According to ML-r2SCAN, the (0001) surface plane of Li₁₇IrTa₁₈O₃₆ (lithium iridium tantalum oxide) (P3̄m1) (from the bulk band edges) has an E_vac − E_VBM of 2.10 eV.
At the ML-r2SCAN level, a-SiO₂/a-HfO₂ (oxide layer: 75% Na + 25% Sr) (remark: a learned potential made the glass; this method failed a lab check; the HfO2 is largely crystalline) shows a threshold voltage shift ΔVth of -1.528 V.